rhombohedral AgVO$_2$NH in No. 148 | ML-r2SCAN (remark: without LO-TO splitting) | highest zone-center phonon 3321 cm⁻¹
ZrRuSi/Ge(111) stack | ML-r2SCAN | interface energy 0.8 J/m²
InP/AlGaAs (Al fraction 0.0625) (substrate: InP(001)) | ML-HSE06+SOC (remark: this method failed a lab check) | hole barrier from the first layer into the second -0.6 eV
LiGa(PtS3)2 in I-42d | ML-r2SCAN | formation energy -0.7 eV per atom
CaO(100) (Fm$\bar{3}$m) on top of GeTe(111) (Fm$\bar{3}$m) | ML-r²SCAN+rVV10 with HSE06 band edges | valence offset (film less substrate) -2.7 eV
Ti(0001)/1L-α-In$_2$Se$_3$ (octahedral In down) junction | ML-r²SCAN+rVV10 with HSE06 band edges (remark: this method failed a lab check) | electron barrier 0.5 eV
trigonal Y$_5$AgSe$_4$ in No. 143 | ML-r2SCAN | plasma frequency 2.0 eV
Al$_2$O$_3$ covered by YZr | ML-r2SCAN (remark: a learned potential made the glass) | unrelaxed work of separation 3.6 J/m²
hexagonal Ti in No. 194, dilute limit of Sr doping | ML-r2SCAN | heat of solution from its element 3.3 eV
hexagonal Rb$_6$MnSe$_4$ in No. 186 | ML-r²SCAN+rVV10 (remark: without LO-TO splitting) | highest zone-center phonon 186 cm⁻¹
CeCuAl3 in I4mm, neutral Cu vacancy, Cu-rich | ML-r2SCAN | formation energy 1.6 eV
Lu6WO12 in R-3, at 300 K | ML-r2SCAN | isotopically pure lattice thermal conductivity 4 W/(m K)
Nb(110)–Ta$_3$N$_5$(011) interface | ML-r²SCAN+rVV10 (remark: this method failed a lab check) | work of separation 2.9 J/m²
triclinic Y$_4$Mn$_5$ZrO$_{15}$ in No. 1 | ML-r²SCAN+U | hole mass 2.0 m_e
rhombohedral Rb$_{10}$Sn$_4$Pb$_6$O$_{15}$ in No. 146 | ML-r²SCAN+rVV10 | electron effective mass 0.9 electron masses
melt-quenched amorphous Ta$_{0.5}$Pb$_{0.26}$Ti$_{0.24}$O$_{1.99}$ | ML-r²SCAN+rVV10 (remark: a learned potential made the glass) | formation energy -2.8 eV/atom
ZrIr$_3$(111) (Pm$\bar{3}$m)/ZnS(111)B (F$\bar{4}$3m), coincidence cell 3 | ML-r²SCAN+rVV10 (remark: this method failed a lab check) | work of separation 2.4 J/m²
triclinic V$_3$W$_2$Ti in No. 2 | ML-r2SCAN | shear modulus 64 GPa
melt-quenched amorphous B$_{0.53}$Ta$_{0.35}$Hf$_{0.12}$O$_{1.91}$ | ML-r²SCAN+rVV10 (remark: a learned potential made the glass) | formation energy -2.8 eV/atom
tetragonal CaZnIn$_5$ in No. 123 | ML-r2SCAN | plasma frequency 6.6 eV
zinc-blende BeTe, migration of the beryllium vacancy, ion charge: 2, path: the easiest | ML-r²SCAN on a learned potential's paths | migration barrier 1.7 eV
triclinic SrHoAlS$_4$ in No. 1 | ML-r²SCAN+rVV10 | shear modulus 29 GPa
tetragonal BaGaAlTe$_4$ in No. 125, substitutional silicon impurity at the gallium site | ML-HSE06 (remark: further charges may be stable) | transition level above valence band (+1/0) 1.6 eV
(001)-oriented tetragonal MnCr$_2$Ge$_2$C surface in No. 123 | ML-r2SCAN | surface energy 1.1 J/m²